Estimates, from a fitted model

Columns: ML-estimated band gap [eV]; ML-estimated room-temperature thermal conductivity [W/(m K)]; ML-estimated volume per atom [Å³]
K4Cu6Se5: 1.6 1.0 22.7
SrLa₃CuSe₇: 1.8 0.79 26.1
trigonal Cd₀.₉₅Cr₀.₀₅I₂ (No. 156): 3.1 0.8 36.3
Rb₂Cu₁.₉₅Ag₀.₀₅TiS₄: 2.2 1.2 23.1
Hg₀.₀₅Ba₀.₉₅Ga₂SiSe₆: 2.8 0.60 26.1
Ni3P2S0.03O7.97 (P21/c): 4.7 4.8 10.69
Li₂ZnCd₂GeS₆: 3.1 2.2 21.4
SrYb₂CuO₅: 2.7 3.1 12.59
In0.2B0.8As: 1.6 60 15.95
SrGeS2O: 3.8 1.6 22.2
cubic Cu₀.₆Zn₂.₄InS₄ (No. 216): 2.1 3.1 20.6
Rb₅Pt₂IBr₈: 1.8 0.54 37.3
Zn₂GeSiP₄: 2.0 20 19.52
Cs₃DyCl₆: 6.6 0.65 38.1
BaCr(TaO4)2: 2.7 2.0 13.29
Sb₁.₉₆Nb₀.₀₄O₃: 3.0 2.0 16.66
rhombohedral MgSnSe₃ (No. 148): 1.6 1.5 24.8
cubic Li₀.₉₇H₀.₀₃Ti₂O₄ (No. 227): 0.9 3.0 10.52
Al₀.₉Fe₀.₁F₃: 5.7 6.8 11.40
Eu₂TeSe: 2.1 2.1 32.7
potassium germanium bromide (KGeBr₃): 2.9 0.52 33.4
SiBiS₃: 1.3 1.1 23.7
GaTa4O8: 0.44 2.6 12.10
Ti₀.₉₉Hf₀.₀₁S₂: 0.80 5.8 19.25